iron cobalt silicide (FeCo2Si3) (P2_12_12_1), (311) surface by ML-r2SCAN meta-GGA -> surface energy 2.10 J/m2
Ti8FeSi2 (Immm), (110) surface by ML-RPBE -> adsorption energy of CO by RPBE -2.79 eV
Pt (111)/LiBr (100) by ML-r2SCAN+rVV10 with HSE06 band edges (remark: this method failed a lab check) -> electron barrier 3.57 eV
Tb2O2Te (103) deposited on TaRuSb (100) by ML-r2SCAN+rVV10 with HSE06 band edges (remark: 4f levels left out) -> valence offset (film less substrate) -0.52 eV
copper beryllium aluminum selenide (CuBe2AlSe4) (I-42m), Be-on-Al antisite by ML-HSE06 hybrid DFT (remark: further charges may be stable) -> transition level above valence band (0/-1) 0.24 eV
nickel indium sulfide (NiIn10S10) (Pbam) by ML-HSE06 hybrid DFT -> electronic permittivity 9.1
LaY3RhC10 (P1) by ML-r2SCAN meta-GGA -> bulk modulus 116 GPa
uranium nickel germanide (UNi2Ge2) (I4/mmm) by ML-r2SCAN meta-GGA -> bulk modulus 132 GPa
WSe2 (tungsten diselenide) (R3m), W monovacancy by ML-HSE06 hybrid DFT (remark: further charges may be stable) -> transition level above valence band (0/-1) 0.44 eV
Li14HfMg7Ni4As18 (P-1) by ML-r2SCAN+rVV10 -> formation energy -0.65 eV/atom
amorphous selenium-sulfur (56 at.% Se and 44 at.% S) by ML-r2SCAN with HSE06's shift (remark: a learned potential made the glass; this method failed a lab check) -> estimated Tauc gap 1.81 eV
Sr2Ac4Al3As3O18 (P222), vacancy-mediated O self-diffusion, ion charge: -2, path: the easiest by ML-HSE06 on a learned potential's paths -> migration barrier 0.59 eV